Cu3Ga (I4/mcm), (110) surface; ML-r²SCAN; work function Φ 4.51 eV
MoInErO6 (I4/mcm); ML-r²SCAN (remark: without LO-TO splitting); top zone-centre optical mode 857 cm⁻¹
RuSe2 (100)/SrBr2 (110) heterointerface; ML-r2SCAN+rVV10 with HSE06 band edges; valence band offset ΔE_v (positive if lower in SrBr2) 1.73 eV
Cd3Al2Au4 (I4/mmm); ML-r²SCAN; formation enthalpy -0.26 eV/atom
CsYSiS4 (P21); ML-r²SCAN; conduction-band effective mass 1.36 m_0
MgCu3Y4 (Pmm2); ML-r²SCAN; shear modulus 17.6 GPa
a-As20Ge15S65; ML-r2SCAN+rVV10 (remark: a learned potential made the glass); formation energy per atom (E_form) -0.16 eV/atom
TaHf4C4 (I4/m); ML-r²SCAN; shear modulus 153 GPa
ZrNi2Ga contact on c-BN (110); ML-r²SCAN; interface energy 3.25 J/m^2
CoTiRuO6 (P-31c); ML-r2SCAN+U; formation enthalpy -1.80 eV/atom
LiCa2SbO (P4/mmm), interstitial H, in the growth that favours it most; ML-r2SCAN with HSE06 band edges (remark: further charges may be stable); defect formation energy at mid-gap 1.47 eV
MoInNaBa7O22 (P422); ML-r2SCANh; estimated electronic band gap 3.16 eV